- CaY on amorphous HfSiO4: ML-r2SCAN (remark: a learned potential made the glass) unrelaxed work of separation 3.00 J/m²
- crystalline Ti3Ir/ZrO2 interface: ML-r2SCAN (remark: a learned potential made the glass) unrelaxed work of separation 4.70 J/m²
- crystalline HfAlN2 on amorphous ZrO2: ML-r2SCAN (remark: a learned potential made the glass) unrelaxed work of separation 3.55 J/m²
- CuRe/SiO2 interface: ML-r2SCAN (remark: a learned potential made the glass) unrelaxed work of separation 0.63 J/m²
- crystalline W3Sn on amorphous ZrO2: ML-r2SCAN (remark: a learned potential made the glass) unrelaxed work of separation 1.63 J/m²
- crystalline La3Pd/ZrO2 interface, interfacial oxygen 7 nm⁻²: ML-r2SCAN (remark: a learned potential made the glass) unrelaxed work of separation 4.09 J/m²
- FePt/HfO2 interface: ML-r2SCAN (remark: a learned potential made the glass) unrelaxed work of separation 1.86 J/m²
- largely disordered Sc/ZrO2 interface, interfacial oxygen 7 nm⁻²: ML-r2SCAN (remark: a learned potential made the glass) unrelaxed work of separation 4.36 J/m²